Estimated by a model fitted to DFT

Formula, Space group, Case, Theory, Remark, Result
α-Al2O3, -, tellurium-fluorine pair (Te_O–F_O), ML-estimated HSE06, shallow levels aren't counted, transition level ε(4+/3+) measured from the VBM 0.35 eV
HfZrO4, Pc, "magnesium-lanthanum pair (Mg_Zr–La_Hf), atomically ordered alloy", surrogate HSE06, shallow levels aren't counted, transition level ε(+/0) measured from the VBM 0.68 eV
HfO2, Pca21, chromium-carbon pair (Cr_i–C_O), ML-HSE06, shallow levels aren't counted, transition level ε(3-/4-) measured from the VBM 5.68 eV